Approximate values from a learned model for real and hypothetical materials (not calculations).

When InAlAs2(001) contacted by TaC is calculated with ML-r2SCAN meta-GGA, the interface energy is 1.34 J/m².
We ran ML-r2SCAN with HSE06 band edges on CdS(0001) contacted by PtBi (remark: this method failed a lab check) and found that its n-SBH is 0.27 eV.
We ran ML-r2SCAN+rVV10 on Hf(0001) on BaWO4(101) (scheelite structure) (remark: this method failed a lab check) and found that its separation work is 1.09 J/m².
When K4P2S6·4H2O (space group P21/c) is calculated with ML-r2SCAN meta-GGA, the E_form is -1.07 eV atom⁻¹.
When RbHfSe2 (space group C2/c) is calculated with ML-r2SCAN+rVV10, the incompressibility is 34.0 GPa.
When a Bi2Se3(0001)/orthorhombic perovskite BaTiO3(100) stack, lattice match 4 is calculated with ML-r2SCAN+rVV10 (remark: this method failed a lab check), the ideal work of separation (W_sep) is 0.39 J/m².
We ran ML-HSE06+D3 on Na5Zn10In5Se8S12 (space group I-42m) and found that its predicted band gap is 2.37 eV.
We ran ML-r2SCAN+rVV10 on KSr2NpBr4Cl4 (space group C2/m) and found that its shear modulus of elasticity is 7.8 GPa.